Nb(110) on Li2O(110) (antifluorite structure); ML-r²SCAN+rVV10 with HSE06 band edges; Φ$_{Bn}$ 2.59 eV